Machine-learning estimates, not calculations

1. Co<sub>2</sub>Si(001)/Ba<sub>3</sub>P<sub>4</sub>(010): surrogate r2SCAN+rVV10 (remark: this method failed a lab check: work of separation) work of separation 1.6 J/m²
2. Be(0001)/Ga(001): surrogate r2SCAN+rVV10 work of separation 1.9 J/m²
3. P6/mmm SrAg5(0001) on R-3m SnSb2Te4(0001): surrogate r2SCAN+rVV10 (remark: this method failed a lab check: work of separation) work of separation 1 J/m²
4. Pd<sub>4</sub>S(100)/SiO<sub>2</sub>(101) [P4<sub>1</sub>2<sub>1</sub>2]: surrogate r2SCAN+rVV10 (remark: this method failed a lab check: work of separation) work of separation 2.1 J/m²
5. Mo(100)/InGaP<sub>2</sub>(112) [zincblende (110)]: surrogate r2SCAN+rVV10 (remark: this method failed a lab check: work of separation) work of separation 3.6 J/m²
6. TaRu(101)/HfSiO<sub>4</sub>(110): surrogate r2SCAN+rVV10 (remark: this method failed a lab check: work of separation) work of separation 2 J/m²
7. Pmmn Cu3Al(100) on Cmcm YSi(111): surrogate r2SCAN+rVV10 work of separation 2.3 J/m²
8. HfTe<sub>3</sub>(001)/ScAlO<sub>3</sub>(100): surrogate r2SCAN+rVV10 (remark: this method failed a lab check: work of separation) work of separation 0.4 J/m²